Estimates for ideal, clean interfaces

## Pnma HfSi(110) on F-43m AgI(110)
ML-r2SCAN+rVV10 results
remark: this method failed a lab check: work of separation
W_sep: 1.13 J/m²

## P21/c As2S3(010) on Cmc21 BaZnF4(010)
ML-r2SCAN+rVV10 results
W_sep: 0.3 J/m²

## cubic HoHg (100)/rhombohedral PdCoO₂ (0001) interface
ML-r2SCAN+rVV10 results
W_sep: 5.52 J/m²

## hexagonal Ti₅Si₃ (0001)/rhombohedral KPrO₂ (0001) interface
ML-r2SCAN+rVV10 results
remark: this method failed a lab check: work of separation
W_sep: 0.86 J/m²

## cubic Co₂MnSi (111)/hexagonal Sc₅Ge₃ (0001) interface
ML-r2SCAN+rVV10 results
W_sep: 3.66 J/m²

## orthorhombic LaOS (201)/cubic CaSe (100) interface
ML-r2SCAN+rVV10 results
W_sep: 0.74 J/m²

## cubic Ti₃AlC (111)/cubic Pd (111) interface
ML-r2SCAN+rVV10 results
W_sep: 5.37 J/m²

## tetragonal NbP (001)/tetragonal MoB (001) interface
ML-r2SCAN+rVV10 results
W_sep: 4.64 J/m²

## orthorhombic TiGe₂ (001)/hexagonal Pt₂B (0001) interface
ML-r2SCAN+rVV10 results
W_sep: 3.65 J/m²

## cubic TbHg (100)/orthorhombic Sr₂Si (001) interface
ML-r2SCAN+rVV10 results
remark: this method failed a lab check: work of separation
W_sep: 1.6 J/m²

## hexagonal Cr₂AlC (101̄0)/orthorhombic SiSe₂ (010) interface
ML-r2SCAN+rVV10 results
remark: this method failed a lab check: work of separation
W_sep: 0.81 J/m²

## cubic Rb₂Se (111)/rhombohedral Bi₂Se₃ (0001) interface
ML-r2SCAN+rVV10 results
W_sep: 0.21 J/m²

## rhombohedral NaErS₂ (101̄4)/cubic CsPbCl₃ (110) interface
ML-r2SCAN+rVV10 results
W_sep: 0.44 J/m²

## hexagonal TaB₂ (0001)/tetragonal NbBO₄ (110) interface
ML-r2SCAN+rVV10 results
remark: this method failed a lab check: work of separation
W_sep: 3.07 J/m²

## Im-3m Nb(110) on Pm-3m Na3OCl(110)
ML-r2SCAN+rVV10 results
remark: this method failed a lab check: work of separation
W_sep: 1.25 J/m²

## cubic LuIr₂ (100)/tetragonal Hf₂Si (101) interface
ML-r2SCAN+rVV10 results
W_sep: 4.4 J/m²